A fitted model's guesses for real and hypothetical materials

[ML-HSE06+SOC] ZnMgSe (25% Zn)/GaAs heterojunction, (001) orientation, at the in-plane lattice constant of GaAs (remark: this method failed a lab check): band offset VBM(Zn0.25Mg0.75Se) − VBM(GaAs) = -1.53 eV
[ML-HSE06+SOC] In0.875Al0.125As0.375P0.625/InP on In0.75Al0.25As(001) (remark: this method failed a lab check): band offset VBM(In0.875Al0.125As0.375P0.625) − VBM(InP) = 0.10 eV
[ML-HSE06+SOC] InAs/ZnSeTe (93.75% Te) heterojunction, (001) orientation, at the in-plane lattice constant of Zn0.625Cd0.375Se (remark: this method failed a lab check): band offset VBM(InAs) − VBM(ZnSe0.0625Te0.9375) = 0.08 eV
[ML-HSE06+SOC] GaAs0.5625Sb0.4375/AlAs0.125P0.875 on GaAs(001) (remark: this method failed a lab check): band offset VBM(GaAs0.5625Sb0.4375) − VBM(AlAs0.125P0.875) = 1.47 eV
[ML-HSE06+SOC] AlGaSb (37.5% Al)/CdSSe (31.25% Se) heterojunction, (110) orientation, at the in-plane lattice constant of GaSb (remark: this method failed a lab check): band offset VBM(Al0.375Ga0.625Sb) − VBM(CdS0.6875Se0.3125) = 1.64 eV
[ML-HSE06+SOC] AlGaSb (56.25% Al)/MgSeTe (6.25% Te) heterojunction, (001) orientation, at the in-plane lattice constant of In0.25Ga0.75As (remark: this method failed a lab check): band offset VBM(Al0.5625Ga0.4375Sb) − VBM(MgSe0.9375Te0.0625) = 2.31 eV
[ML-HSE06+SOC] MgSTe (56.25% Te)/GaAsP (68.75% P) heterojunction, (001) orientation, at the in-plane lattice constant of GaAs (remark: this method failed a lab check): band offset VBM(MgS0.4375Te0.5625) − VBM(GaAs0.3125P0.6875) = -0.37 eV
[ML-HSE06+SOC] In0.625Al0.1875Ga0.1875As/In0.5Al0.5As0.5P0.5 heterojunction, (001) orientation, at the in-plane lattice constant of InP (remark: this method failed a lab check): band offset VBM(In0.625Al0.1875Ga0.1875As) − VBM(In0.5Al0.5As0.5P0.5) = 0.32 eV
[ML-HSE06+SOC] Si0.59375Ge0.40625/ZnSe0.9375Te0.0625 on Si0.375Ge0.625(001) (remark: this method failed a lab check): band offset VBM(Si0.59375Ge0.40625) − VBM(ZnSe0.9375Te0.0625) = 0.81 eV
[ML-HSE06+SOC] In0.75Ga0.25As0.75Sb0.25/In0.9375Al0.0625As0.6875Sb0.3125 heterojunction, (001) orientation, at the in-plane lattice constant of GaSb (remark: this method failed a lab check): band offset VBM(In0.75Ga0.25As0.75Sb0.25) − VBM(In0.9375Al0.0625As0.6875Sb0.3125) = -0.07 eV
[ML-HSE06+SOC] In0.4375Ga0.5625As/ZnSe on InP(110) (remark: this method failed a lab check): band offset VBM(In0.4375Ga0.5625As) − VBM(ZnSe) = 0.82 eV
[ML-HSE06+SOC] In0.9375Al0.0625As0.9375Sb0.0625/InGaSb (12.5% In) heterojunction, (110) orientation, at the in-plane lattice constant of InAs (remark: this method failed a lab check): band offset VBM(In0.9375Al0.0625As0.9375Sb0.0625) − VBM(In0.125Ga0.875Sb) = -0.65 eV
[ML-HSE06+SOC] InAlP (31.25% In)/GaP heterojunction, (110) orientation, at the in-plane lattice constant of GaAs (remark: this method failed a lab check): band offset VBM(In0.3125Al0.6875P) − VBM(GaP) = -0.47 eV
[ML-HSE06+SOC] Al0.1875Ga0.8125As/In0.625Ga0.375As on InP(001) (remark: this method failed a lab check): band offset VBM(Al0.1875Ga0.8125As) − VBM(In0.625Ga0.375As) = 0.03 eV
[ML-HSE06+SOC] AlAsP (18.75% P)/Al0.5625Ga0.4375As0.5625P0.4375 heterojunction, (001) orientation, at the in-plane lattice constant of GaAs (remark: this method failed a lab check): band offset VBM(AlAs0.8125P0.1875) − VBM(Al0.5625Ga0.4375As0.5625P0.4375) = -0.19 eV
[ML-HSE06+SOC] Al0.75Ga0.25As0.375Sb0.625/InAlAs (75% In) heterojunction, (001) orientation, at the in-plane lattice constant of InP (remark: this method failed a lab check): band offset VBM(Al0.75Ga0.25As0.375Sb0.625) − VBM(In0.75Al0.25As) = 0.30 eV
[ML-HSE06+SOC] MgSSe (81.25% Se)/Zn0.4375Cd0.5625S0.5Te0.5 heterojunction, (110) orientation, at the in-plane lattice constant of InP (remark: this method failed a lab check): band offset VBM(MgS0.1875Se0.8125) − VBM(Zn0.4375Cd0.5625S0.5Te0.5) = -1.43 eV
[ML-HSE06+SOC] Al0.75Ga0.25As0.8125P0.1875/Al0.375Ga0.625As on InP(001) (remark: this method failed a lab check): band offset VBM(Al0.75Ga0.25As0.8125P0.1875) − VBM(Al0.375Ga0.625As) = -0.25 eV
[ML-HSE06+SOC] Ge0.875Sn0.125/Ge0.90625Sn0.09375 on GaAs(001) (remark: this method failed a lab check): band offset VBM(Ge0.875Sn0.125) − VBM(Ge0.90625Sn0.09375) = 0.05 eV
[ML-HSE06+SOC] SiGe (87.5% Ge)/SiGe (12.5% Ge) heterojunction, (001) orientation, at the in-plane lattice constant of Si (remark: this method failed a lab check): band offset VBM(Si0.125Ge0.875) − VBM(Si0.875Ge0.125) = 0.79 eV
[ML-HSE06+SOC] InGaAs (62.5% In)/InGaP (68.75% In) heterojunction, (001) orientation, at the in-plane lattice constant of Al0.125Ga0.875Sb (remark: this method failed a lab check): band offset VBM(In0.625Ga0.375As) − VBM(In0.6875Ga0.3125P) = 0.21 eV
[ML-HSE06+SOC] InAsSb (6.25% Sb)/InAlP (81.25% In) heterojunction, (001) orientation, at the in-plane lattice constant of InP (remark: this method failed a lab check): band offset VBM(InAs0.9375Sb0.0625) − VBM(In0.8125Al0.1875P) = 0.73 eV
[ML-HSE06+SOC] GaAsSb (93.75% Sb)/Al0.4375Ga0.5625P0.5625Sb0.4375 heterojunction, (001) orientation, at the in-plane lattice constant of GaAs0.75P0.25 (remark: this method failed a lab check): band offset VBM(GaAs0.0625Sb0.9375) − VBM(Al0.4375Ga0.5625P0.5625Sb0.4375) = 0.94 eV
[ML-HSE06+SOC] AlAs0.375Sb0.625/GaSb on GaSb(110) (remark: this method failed a lab check): band offset VBM(AlAs0.375Sb0.625) − VBM(GaSb) = -0.58 eV